ML-r²SCAN+U gives the Cr1 Mn1 O6 Se1 (0 0 1) surface [Pna21, no. 33] a filled surface states above valence top of 0.259 eV.

ML-r²SCAN predicts that the Cd1 Mg2 O3 (1 0 0) surface [Fdd2, no. 43] has a filled surface states above valence top of 0.263 eV.